monoclinic Ag2BaSnSe3S (No. 8), Sn vacancy | ML-HSE (remark: further charges may be stable) | charge-state transition level (+/0) referenced to the VBM 0.11 eV
amorphous Ge32S11As8Te49 | ML-r2SCAN+D3 (remark: a learned potential made the glass) | ΔEf 0.03 eV atom⁻¹